1. C1 La1 S1 (C2/m), point defect N<sub>S</sub>, in the growth regime where the defect forms most readily: ML-r2SCAN with HSE06 band edges (remark: further charges may be stable) formation energy (E<sub>F</sub> = E<sub>g</sub>/2) 2.3 eV
2. Sb2 Sc1 Zr3 (P4mm): ML-r2SCAN+rVV10 plasma frequency 3.2 eV